Machine-learning estimates, not calculations

[ML-predicted HSE06] polar orthorhombic HfO2, W on Hf's site next to Zr on Hf's site (remark: shallow levels aren't counted): -4/-6 level relative to the VBM = 5.86 eV